According to ML-DFT (r2SCAN), TlLuBeF6 (space group P21/m) has a me* of 0.99 m0. At the ML-r2SCAN+rVV10 with HSE06 band edges level, Pd3Sn(100) on top of GaAs(100) (remark: this method failed a lab check) shows an n-type SBH of 0.98 eV. At the ML-r2SCAN with HSE06's shift level, amorphous Mg63Hf37 oxynitride with 42% N (remark: a learned potential made the glass; this method failed a lab check) shows an estimated band gap energy by the Tauc method of 3.53 eV. At the ML model of a dielectric-dependent hybrid + spin-orbit coupling level, the interface of KTaO3 with SrZrO3 grown on BaSn0.5Ge0.5O3(001) (remark: this method failed a lab check) shows a conduction band offset Ec(SrZrO3) − Ec(KTaO3) of 1.90 eV. At the ML-r2SCAN+rVV10 with HSE06 band edges level, the Co(0001)/Y2SiO5(001) interface shows an n-type SBH of 3.24 eV. According to an ML model of a learned potential, melt-quenched amorphous Si0.81Ti0.19O1.24N0.507 has a density of 2.71 g/cm3. According to ML-DFT (r2SCAN), orthorhombic TbSmTa2O8 (space group Pmmn) (remark: without LO-TO splitting) has a maximum zone-center phonon frequency (no LO-TO splitting) of 844 cm⁻¹. At the ML-DFT (r2SCAN) level, monoclinic SbS (space group P21/c) shows a shear elastic modulus of 6.7 GPa. According to ML-DFT (r2SCAN), AlSb(001) contacted by YIr has an interfacial energy of -0.05 J/m². According to ML-r2SCAN+rVV10, tetragonal Rb2H10C5N6 (space group P4/mmm) has a me* of 1.02 m0. According to ML-DFT (r2SCAN), AgIr deposited on HfO2 (remark: a learned potential made the glass) has a W_sep (unrelaxed) of 0.73 J/m². At the ML-BEEF-vdW, on RPBE's structures level, the (100) surface plane of tetragonal ordered Mg0.75Zn0.25O (space group I4/mmm) shows an adsorption energy ΔE_H calculated with the BEEF-vdW functional of 1.50 eV. At the ML-DFT (r2SCAN) level, crystalline TaN deposited on HfSiO4 (remark: a learned potential made the glass) shows a W_sep (unrelaxed) of 0.75 J/m². According to ML-r2SCAN+rVV10 with HSE06 band edges, CdO(100) on a CeO2(110) substrate has a valence band offset Ev(CdO) − Ev(CeO2) of 0.61 eV. According to ML-hybrid DFT (HSE06), Ag vacancy in Ag2CuAsO4 (space group P1) (remark: further charges may be stable) has a transition level ε(-/0) measured from the VBM of 0.37 eV. According to ML-DFT (r2SCAN), the (101) surface plane of monoclinic LaBi3S6 (space group P21/m) has a VBM depth below vacuum of 5.65 eV. At the ML-r2SCAN+rVV10 level, the NiAl(110)/Pt2Si(112) interface (remark: this method failed a lab check) shows a work of separation of 3.15 J/m². According to ML-DFT (r2SCAN), orthorhombic Fr2Ag3Pb5F25 (space group Imm2) has a hole mass of 12.8 m0. According to ML-DFT (r2SCAN), V_{Ca}^0 in rhombohedral CaTi4S8 (space group R-3m) (Ca-rich) has a ΔEf of 5.20 eV. At the ML-r2SCAN+rVV10 with HSE06 band edges level, H_{i} in monoclinic LaSe2 (lanthanum diselenide) (space group P21/c) (Δμ at the growth limit of lowest defect ΔHf) (remark: further charges may be stable) shows a midgap formation energy of 1.70 eV. According to ML-r2SCAN with HSE06 band edges, Pd5In3 on c-BN(001) (remark: this method failed a lab check) has an n-type SBH of 3.38 eV. At the ML-hybrid DFT (HSE06) level, H_{i} in cubic Si (elemental silicon) (space group Fd-3m) (remark: further charges may be stable) shows a transition level ε(0/+) measured from the VBM of 0.78 eV. According to ML-r2SCAN+rVV10 with HSE06 band edges, Rb2HgO2(101) on a hexagonal MoTe2(0001) substrate has a valence band offset Ev(Rb2HgO2) − Ev(MoTe2) of 0.15 eV. According to ML-RPBE, the (11-23) surface plane of rhombohedral Y21Lu3N8 (space group R-3c) has an energy of oxygen adsorption with the revised Perdew–Burke–Ernzerhof (RPBE) functional of -3.69 eV.